| crystal | space group | system | theory | remark | result |
|---|---|---|---|---|---|
| Y2ScInN4 | Pm | H_i, under the most favorable growth conditions for the defect | ML-r²SCAN with HSE06 band edges | further charges may be stable | formation energy with Fermi level in mid gap 0.19 eV |
| amorphous As51Zr24Nb25 | - | - | ML-r²SCAN+rVV10 | a learned potential made the glass | formation energy -0.73 eV/atom |
| Rb3Ga6Ge7As4(311) slab | F-43m | - | ML-r²SCAN+rVV10 | - | surface energy 0.66 J/m² |
| La24Al7RhO48 | Cm | - | ML-hybrid DFT (HSE06) | - | estimated band gap 2.77 eV |
| Si0.8125Ge0.1875/GaAs on Ge(110) | - | - | ML-HSE06 with spin–orbit coupling | this method failed a lab check | hole barrier from the first layer into the second 0.06 eV |
| Mg17Zn2Se16S3 | C2 | V_Mg | ML-hybrid DFT (HSE06) | further charges may be stable | transition level above valence band (0/-1) 1.35 eV |
| Ca5GeP2(001) slab | C2 | - | ML-DFT (r2SCAN) | - | ionization energy 2.73 eV |
| SrY on amorphous ZrO2 | - | - | ML-DFT (r2SCAN) | a learned potential made the glass; this method failed a lab check | effective work function 3.54 eV |
| CuGe2Sb2 | P-3m1 | - | ML-r²SCAN+rVV10 | - | estimated band gap 0.00 eV |
| GaSe(0001) [P-6m2]/CuAlO2(01-12) [R-3m] | - | - | ML-r²SCAN+rVV10 with HSE06 band edges | - | valence offset (film less substrate) 0.36 eV |
| crystalline Mo3TiC4 on amorphous HfO2 | - | - | ML-DFT (r2SCAN) | a learned potential made the glass | unrelaxed work of separation 1.34 J/m² |
| KLiS | P4/nmm | Tm_Li, under the most favorable growth conditions for the defect | ML-r²SCAN+rVV10 with HSE06 band edges | further charges may be stable | formation energy with Fermi level in mid gap 0.88 eV |